Surrogate-model predictions

As on N's site next to P on Si's site in Si2N2O [Cmc21] was studied in ML-HSE06, where its binding energy (positive if they attract) (As_N(0) + P_Si(-1) → As_N–P_Si(-1)) equals 1.51 eV.
Within ML-HSE06, N on Si's site next to S on C's site in 4H-SiC [P63mc] (remark: shallow levels aren't counted) is found to have a transition level above valence band (+2/+1) of 0.75 eV.
Bromine at the oxygen position next to calcium at the aluminum position in α-alumina was studied in ML-estimated HSE06 (remark: shallow levels aren't counted), where its transition level above valence band (+2/+1) equals 0.54 eV.
Nickel at the gallium position next to titanium at the gallium position in gallium nitride (GaN) was studied in surrogate HSE06, where its binding energy (positive if they attract) (Ni_Ga(-1) + Ti_Ga(+1) → Ni_Ga–Ti_Ga(0)) equals 0.5 eV.
Within ML-predicted HSE06, interstitial hydrogen next to interstitial manganese in m-hafnium oxide is found to have a binding energy (positive if they attract) (H_i(+1) + Mn_i(-1) → H_i–Mn_i(0)) of 1.15 eV.
A substitutional silver atom next to interstitial carbon in silicon (Si) was studied in estimated HSE06, where its binding energy (positive if they attract) (Ag_Si(-1) + C_i(-1) → Ag_Si–C_i(-2)) equals 1.48 eV.
Within surrogate HSE06, a substitutional vanadium atom next to a vacancy in diamond (carbon) (remark: shallow levels aren't counted) is found to have a transition level above valence band (-1/-2) of 4.19 eV.
Within surrogate HSE06, indium at the zinc position next to titanium at the zinc position in zinc oxide (ZnO) is found to have a binding energy (positive if they attract) (Fermi level at mid-gap) of -0.88 eV.
Within ML-HSE06, tantalum at the zirconium position next to tungsten at the zirconium position in monoclinic zirconia [#14] is found to have a binding energy (positive if they attract) (between neutral defects) of 0.14 eV.
Within surrogate HSE06, nitrogen at the oxygen position next to interstitial fluorine in hexagonal lanthanum oxide (remark: shallow levels aren't counted) is found to have a transition level above valence band (-1/-2) of 2.52 eV.
Diffusion of interstitial helium in cadmium telluride (CdTe) (2+ charge state) was studied in ML-HSE06, where its migration barrier equals 0.69 eV.
Fluorine at the oxygen position next to zirconium at the germanium position in quartz-type germanium dioxide was studied in estimated HSE06, where its binding energy (positive if they attract) (F_O(+1) + Zr_Ge(0) → F_O–Zr_Ge(+1)) equals 0.6 eV.
Hf on Zr's site next to Y on Zr's site in HfZrO4 [Pc] (an ordered alloy) was studied in ML-estimated HSE06 (remark: shallow levels aren't counted), where its transition level above valence band (-2/-3) equals 5.52 eV.
Within ML-predicted r2SCAN, vacancy-mediated strontium diffusion on the zinc sublattice in zinc-blende ZnS [#216] (2- charge state) is found to have a migration barrier of 1.77 eV.
Within ML-estimated HSE06, Na on Zr's site next to Y on Zr's site in ZrSiO4 [I41/amd] is found to have a binding energy (positive if they attract) (Na_Zr(-1) + Y_Zr(-1) → Na_Zr–Y_Zr(-2)) of -0.07 eV.
Chlorine at the nitrogen position next to silicon at the aluminum position in aluminum nitride (AlN) was studied in surrogate HSE06, where its binding energy (positive if they attract) (Cl_N(0) + Si_Al(-1) → Cl_N–Si_Al(-1)) equals 1.58 eV.
Beryllium at the indium position next to titanium at the indium position in cubic indium oxide was studied in ML-predicted HSE06 (remark: shallow levels aren't counted), where its transition level above valence band (+1/0) equals 0.86 eV.
Gallium at the oxygen position next to niobium at the beryllium position in wurtzite beryllium oxide was studied in surrogate HSE06, where its binding energy (positive if they attract) (Ga_O(0) + Nb_Be(+1) → Ga_O–Nb_Be(+1)) equals 3.52 eV.
Within ML-estimated HSE06, carbon at the titanium position next to chlorine at the oxygen position in rutile titanium dioxide is found to have a binding energy (positive if they attract) (Fermi level at the host's own trapped hole's level) of 1.56 eV.
Within surrogate HSE06, W on Zn's site next to interstitial Fe in InGaZnO4 [P2/m] (an ordered alloy) (remark: shallow levels aren't counted) is found to have a transition level above valence band (+1/0) of 2.87 eV.
Within ML-predicted HSE06, phosphorus at the silicon position next to interstitial copper in alpha-quartz silica (remark: shallow levels aren't counted) is found to have a transition level above valence band (+3/+2) of 0.64 eV.
Within ML-estimated r2SCAN, vacancy-mediated oxygen diffusion on the carbon sublattice in rock-salt titanium carbide [#225] is found to have a migration barrier of 3.7 eV.
Arsenic at the cerium position next to interstitial oxygen in fluorite ceria was studied in estimated HSE06, where its binding energy (positive if they attract) (As_Ce(+1) + O_i(0) → As_Ce–O_i(+1)) equals 0.43 eV.
Within estimated r2SCAN, vacancy-mediated titanium diffusion on the gallium sublattice in gallium antimonide (GaSb) (2+ charge state) is found to have a migration barrier of 1.74 eV.
Ge migration by the interstitial mechanism in SnO2 [P42/mnm] (rutile, charge +2) was studied in ML-estimated r2SCAN, where its migration barrier equals 1 eV.
Hafnium at the gallium position next to tantalum at the gallium position in β-gallium oxide [#12] was studied in ML-HSE06, where its binding energy (positive if they attract) (Hf_Ga(+1) + Ta_Ga(+2) → Hf_Ga–Ta_Ga(+3)) equals -0.62 eV.
Within ML-predicted HSE06, an arsenic-on-gallium antisite defect next to calcium at the gallium position in gallium arsenide (GaAs) is found to have a binding energy (positive if they attract) (As_Ga(+2) + Ca_Ga(-1) → As_Ga–Ca_Ga(+1)) of 0.7 eV.